Estimated by a model fitted to DFT

{"formula": "rhombohedral LaCuO3(01-12)/AlB2-type YSi2(10-10) interface", "xc": "surrogate r2SCAN+rVV10", "work of separation [J/m²]": 5.44}
{"formula": "body-centered tetragonal In(110)/hexagonal TaB2(10-11) interface", "xc": "surrogate r2SCAN+rVV10", "work of separation [J/m²]": 1.52}
{"formula": "C2/m Ni3Sn4(001) on R-3m LiPb(11-20)", "xc": "surrogate r2SCAN+rVV10", "work of separation [J/m²]": 1.27}
{"formula": "cubic LaS(100)/hcp Os(10-11) interface", "xc": "surrogate r2SCAN+rVV10", "work of separation [J/m²]": 2.52}
{"formula": "bcc K(100)/hexagonal YCuO2(11-22) interface", "xc": "surrogate r2SCAN+rVV10", "remark": "this method failed a lab check: work of separation", "work of separation [J/m²]": 0.79}
{"formula": "Imm2 Cu2SnTe3(010) on R-3c Cr2O3(0001)", "xc": "surrogate r2SCAN+rVV10", "remark": "this method failed a lab check: work of separation", "work of separation [J/m²]": 0.57}
{"formula": "cubic La(111)/monoclinic Hf2Te(100) interface", "xc": "surrogate r2SCAN+rVV10", "work of separation [J/m²]": 1.89}
{"formula": "hexagonal LaZn5(10-10)/trigonal BaMg2P2(10-11) interface", "xc": "surrogate r2SCAN+rVV10", "remark": "this method failed a lab check: work of separation", "work of separation [J/m²]": 1.21}